{"compound": "Cs9Ba7Na3Fe6S20", "space_group": "C2/c, No. 15", "method": "ML-r2SCAN+rVV10", "predicted band gap [eV]": 0.6}